Surrogate-model predictions

According to surrogate r²SCAN+rVV10, Pm-3m K3OI(100) on I41/a CaMoO4(001) has a W<sub>sep</sub> of 1.2 J/m^2.